Estimates for ideal, clean interfaces

{"compound": "Pnma GeSe(001) on Pm-3m Na3OCl(110)", "method": "ML-predicted r²SCAN+rVV10", "work of separation [J/m²]": 0.72}
{"compound": "Th(100) on Co₂MnGa(100)", "method": "ML-predicted r²SCAN+rVV10", "work of separation [J/m²]": 3.78}
{"compound": "Nb₅Se₄(110) on Rh₂P(111)", "method": "ML-predicted r²SCAN+rVV10", "work of separation [J/m²]": 1.68}
{"compound": "Mg(0001) on TiO₂(101) (P4₂/mnm)", "method": "ML-predicted r²SCAN+rVV10", "remark": "this method failed a lab check: work of separation", "work of separation [J/m²]": 1.45}